formula & space group & functional & bulk modulus B [GPa] \\
\hline
InPtSrGe$_{2}$ & I4mm & ML-r2SCAN meta-GGA & 77 \\
AlCdPPt$_{5}$Rh$_{5}$Se & P3m1 & ML-r2SCAN meta-GGA & 176 \\
PtPd$_{2}$Ni$_{2}$ & Immm & ML-r2SCAN meta-GGA & 199 \\
CdAg$_{2}$GeSe$_{2}$S$_{2}$ & Fmm2 & ML-r2SCAN+rVV10 & 57 \\
Pt$_{5}$RhV$_{4}$ & C2/m & ML-r2SCAN meta-GGA & 227 \\
Tl$_{3}$FrCl$_{4}$ & Cmmm & ML-r2SCAN+rVV10 & 21 \\
YLi$_{6}$F$_{12}$ & R$\bar{3}$ & ML-r2SCAN meta-GGA & 52 \\
Cu$_{2}$Y$_{38}$Sr$_{21}$Si$_{3}$ & P6$_{3}$/mcm & ML-r2SCAN meta-GGA & 29 \\